Surrogate-model predictions

wurtzite GaN (P63mc), Be_Ga-Zr_Ga pair by ML-HSE06 → binding energy (positive if they attract) (Be_Ga(-1) + Zr_Ga(+1) → Be_Ga–Zr_Ga(0)) 0.6 eV